To the reader: each result here is what a machine-learned model estimates the named functional would give, not a calculation or measurement. Some random noise has been added.

For an interface holding manganese at a coverage of 1/4 ML between TiN(001) and CaF₂(110) (remark: this method failed a lab check: a work of adhesion's change between two substrates), the relaxed work of adhesion at the ML-estimated r2SCAN+rVV10 level of theory is 1.1 J m-2.
Note on a layer of Co(0001) on a substrate of Ta-terminated tungsten carbide-type TaN(101̄1) with 5.1 atoms of nitrogen per square nanometre sandwiched between them (remark: this method has passed no lab check, and failed one on pairs that react): relaxed work of separation (cost per unit area of detaching the film, with the impurity on the more favourable face) with ML-estimated r2SCAN+rVV10 is 3.3 J m-2.
The ML-estimated r2SCAN meta-GGA number for the impurity-modified work of separation of Cd(0001) bonded to B-terminated AlB₂(0001) with an amount of silicon equivalent to 1 ML in between (remark: not checked against measurements) is 0.51 J m-2.
For the relaxed work of adhesion of the TiN(001)/Ta-terminated Ta₂AlC(0001) stack with 7.2e14 atoms/cm² of nitrogen between the layers (remark: not checked against measurements), ML-estimated r2SCAN meta-GGA yields 0.95 J m-2.
Method: ML-estimated r2SCAN+rVV10; property: relaxed adhesion energy (work per area to split the interface, minimized over which surface keeps the impurity); structure: Cu(001)/corundum-type Al₂O₃(0001) with nitrogen at 8.5 atoms per nm² between film and substrate (remark: this method failed a lab check: a work of adhesion's change between two substrates); value: about 0.7 J m-2.
For a system consisting of the Au(001)-on-Si-terminated CoSi(111) interface carrying 9.8 hydrogen atoms per square nanometre (remark: this method has passed no lab check, and failed one on pairs that react), the ML-estimated r2SCAN+rVV10 relaxed adhesion energy (work per area to split the interface, minimized over which surface keeps the impurity) is 1.5 J m-2.
Method: ML-estimated r2SCAN+rVV10; property: relaxed interfacial work of separation; structure: Pd(111) deposited over 1.3e15 aluminum atoms per square centimetre on SrSnO₃(001) (remark: this method failed a lab check: a work of adhesion's change between two substrates); value: 3.5 J m-2.
The entry for RuAl(110) deposited over an amount of carbon equivalent to 0.21 ML on Mo₂C(111) (remark: this method has passed no lab check, and failed one on pairs that react) records the ML-estimated r2SCAN+rVV10 relaxed work of separation (cost per unit area of detaching the film, with the impurity on the more favourable face) as 3.74 J m-2.
For the work of separation (relaxed separated slabs minus the joined interface, per unit area, with the impurity on its preferred side) of Rh(111) bonded to Li₃PO₄(110) with boron at a dose of 2.6e14 cm^-2 in between (remark: not checked against measurements), ML-estimated r2SCAN meta-GGA yields 0.5 J m-2.
